Neural-network predictions for real and hypothetical materials:

Compound & Symmetry & System & Functional & Remark & Charge-state transition level (0/−1) referenced to the VBM [eV] \\
\hline
Ca2SnGeN4 & Pmn21 & C on N's site & ML-DD-RSH-CAM & further charges may be stable & 2.06 \\
Ca$_3$B$_2$N$_4$ & Pnnm, no. 58 & Na$_\text{Ca}$ & ML-DD-RSH-CAM & further charges may be stable & 0.91 \\
YMgGaS$_4$ & Imma, no. 74 & Be$_\text{Ga}$ & ML-r2SCAN+rVV10 with HSE06 band edges & further charges may be stable & 0.37 \\
Sr2SbF & C2/m & C on Sb's site & ML-r2SCAN with HSE06 band edges & further charges may be stable & 0.94 \\
Ge$_4$SeS$_3$ & P$\bar{1}$, no. 2 & Cl$_\text{S}$ & ML-HSE06 & further charges may be stable & 1.39 \\
Ca$_3$AsCl$_3$ & Pm$\bar{3}$m, no. 221 & Se$_\text{Cl}$ & ML-r2SCAN+rVV10 with HSE06 band edges & further charges may be stable & 0.46 \\
MgSe & P63mc & F on Se's site & ML-r2SCAN+rVV10 with HSE06 band edges & further charges may be stable & 3.20 \\
CaZnO$_2$ & Pna2$_1$, no. 33 & Na$_\text{Ca}$ & ML-r2SCAN with HSE06 band edges & further charges may be stable & 1.07 \\
GaAlSb$_2$ & R3m, no. 160 & Be$_\text{Ga}$ & ML-r2SCAN+rVV10 with HSE06 band edges & further charges may be stable & 0.01 \\
MgCd$_4$O$_5$ & I4/m, no. 87 & C$_\text{O}$ & ML-r2SCAN with HSE06 band edges & further charges may be stable & 1.68 \\
CaWO$_4$ & I4$_1$/a, no. 88 & Fe$_\text{Ca}$ & ML-r2SCAN with HSE06 band edges & further charges may be stable & 4.81 \\
B$_2$Mo$_9$H$_{30}$C$_9$N$_{16}$ & P$\bar{1}$, no. 2 & V$_\text{H}$ & ML-HSE06 & further charges may be stable & 1.48 \\
Mg$_2$SnSiAs$_4$ & I$\bar{4}$, no. 82 & N$_\text{As}$ & ML-r2SCAN+rVV10 with HSE06 band edges & further charges may be stable & 1.73 \\
ZrO2 & P21/c & V on Zr's site & ML-PBE0 & further charges may be stable & 2.57 \\
Ba$_2$ZrTeO$_6$ & R3m, no. 160 & Ba$_\text{i}$ & ML-HSE06 & further charges may be stable & 2.50 \\